# Properties predicted by machine learning for known or invented materials (not first-principles results)

[ML-HSE06] Ir2ScK15I5Br10 in F-43m: estimated energy gap = 0.98 eV
[ML-HSE06] SnBi2Ba in Fm-3m: estimated energy gap = 0.00 eV
[ML-HSE06] Cu3Cr3MnSbO10 in F222: estimated energy gap = 2.28 eV
[ML-HSE06] La4Si2Ag4BAs7 in P21/m: estimated energy gap = 0.08 eV
[ML-GW (G₀W₀@r2SCAN)] Ga3YO6 in P2/c: estimated energy gap = 5.21 eV
[ML-HSE06] Mo2MgBaO8 in P-3m1: estimated energy gap = 5.79 eV
[ML-HSE06] Ca6Ag5Sb in Immm: estimated energy gap = 0.00 eV
[ML-HSE06] AlRaAsO5 in P3121: estimated energy gap = 5.21 eV
[ML-HSE06] Sc12CsTe15 in P-62m: estimated energy gap = 0.00 eV
[ML-GW (G₀W₀@r2SCAN)] Zn2Ge2AsP3 in C2: estimated energy gap = 1.85 eV
[ML-HSE06] GeSiS4 in P21/c: estimated energy gap = 3.50 eV
[ML-GW (G₀W₀@HSE06)] CaAl2SnP4 in P1: estimated energy gap = 2.31 eV
[ML-evGW0] Mg8Hg3OsS12 in P-1: estimated energy gap = 1.50 eV
[ML-HSE06] Ra2KClO6 in Fm-3m: estimated energy gap = 4.36 eV
[ML-HSE06] Rb3OF in Pm-3m: estimated energy gap = 1.91 eV
[ML-HSE06] Nd2GeS4 in R-3m (remark: 4f levels left out): estimated energy gap = 2.11 eV
[ML-HSEsol] Mg7SrP2O5 in P3m1: estimated energy gap = 2.12 eV
[ML-GW (G₀W₀@r2SCAN)] RhP2 in P21/c: estimated energy gap = 0.81 eV
[ML-HSE06] MgZrN2 in Pmc21: estimated energy gap = 2.78 eV
[ML-HSE06] KBe16Sb5O28 in Cmm2: estimated energy gap = 4.44 eV
[ML-HSE06] AuCoTa4O5 in I-4: estimated energy gap = 0.16 eV
[ML-G0W0 with spin-orbit coupling] ScBr3 in R-3: estimated energy gap = 5.17 eV
[ML-HSE06] Na2RbKF4 in P4122: estimated energy gap = 8.05 eV
[ML-HSE06] PtPbO2 in Cmcm: estimated energy gap = 0.68 eV